Machine-learning estimates for materials that may not exist (not simulated directly).

an ML model of a dielectric-dependent hybrid + spin-orbit coupling gives the LaScO3/Sr0.5Pb0.5Zr0.25Sn0.75O3 interface, pseudomorphic on BiScO3(001) (remark: this method failed a lab check) a valence band offset (LaScO3 relative to Sr0.5Pb0.5Zr0.25Sn0.75O3) of -0.53 eV.
an ML model of a dielectric-dependent hybrid + spin-orbit coupling predicts that the β-Al1.5Ga0.5O3/β-Al0.75In0.25GaO3 interface, pseudomorphic on β-Al1.5In0.5O3(001) (remark: this method failed a lab check) has a valence band offset (β-Al1.5Ga0.5O3 relative to β-Al0.75In0.25GaO3) of -0.25 eV.
an ML model of a dielectric-dependent hybrid + spin-orbit coupling predicts that KTaO3/BaSnO3 on SrZrO3(001) (remark: this method failed a lab check) has a valence band offset (KTaO3 relative to BaSnO3) of 0.46 eV.
an ML model of a dielectric-dependent hybrid + spin-orbit coupling predicts that the β-Al0.25In0.5Ga1.25O3/β-Al1.25Ga0.75O3 interface, pseudomorphic on β-Al0.5Ga1.5O3(001) (remark: this method failed a lab check) has a valence band offset (β-Al0.25In0.5Ga1.25O3 relative to β-Al1.25Ga0.75O3) of 0.47 eV.
an ML model of a dielectric-dependent hybrid + spin-orbit coupling predicts that the Sr0.5Pb0.5TiO3/K0.5Ag0.5NbO3 interface, pseudomorphic on SrTiO3(001) (remark: this method failed a lab check) has a valence band offset (Sr0.5Pb0.5TiO3 relative to K0.5Ag0.5NbO3) of 0.64 eV.
an ML model of a dielectric-dependent hybrid + spin-orbit coupling predicts that the β-AlIn0.25Ga0.75O3/β-Al0.75In0.5Ga0.75O3 interface, pseudomorphic on β-Al0.5In0.25Ga1.25O3(010) (remark: this method failed a lab check) has a valence band offset (β-AlIn0.25Ga0.75O3 relative to β-Al0.75In0.5Ga0.75O3) of -0.11 eV.
an ML model of a dielectric-dependent hybrid + spin-orbit coupling gives LaAlO3/AgSbO3 on BiAlO3(001) (remark: this method failed a lab check) a valence band offset (LaAlO3 relative to AgSbO3) of -0.69 eV.
an ML model of a dielectric-dependent hybrid + spin-orbit coupling predicts that the LaAl0.5Y0.5O3/Ba0.5Sr0.5HfO3 interface, pseudomorphic on LaInO3(001) (remark: this method failed a lab check) has a valence band offset (LaAl0.5Y0.5O3 relative to Ba0.5Sr0.5HfO3) of 0.45 eV.
an ML model of a dielectric-dependent hybrid + spin-orbit coupling predicts that the KTaO3/LaAl0.75Y0.25O3 interface, pseudomorphic on SrTi0.25Ge0.75O3(001) (remark: this method failed a lab check) has a valence band offset (KTaO3 relative to LaAl0.75Y0.25O3) of -0.23 eV.
an ML model of a dielectric-dependent hybrid + spin-orbit coupling gives the PbTi0.25Ge0.75O3/NaSbO3 interface, pseudomorphic on PbTiO3(001) (remark: this method failed a lab check) a valence band offset (PbTi0.25Ge0.75O3 relative to NaSbO3) of 1.57 eV.
an ML model of a dielectric-dependent hybrid + spin-orbit coupling predicts that the PbSnO3/Ba0.5Pb0.5ZrO3 interface, pseudomorphic on SrTiO3(001) (remark: this method failed a lab check) has a valence band offset (PbSnO3 relative to Ba0.5Pb0.5ZrO3) of -0.19 eV.
an ML model of a dielectric-dependent hybrid + spin-orbit coupling predicts that the KTa0.25Nb0.75O3/SrHfO3 interface, pseudomorphic on Ca0.5Pb0.5Zr0.5Ge0.5O3(001) (remark: this method failed a lab check) has a valence band offset (KTa0.25Nb0.75O3 relative to SrHfO3) of 0.37 eV.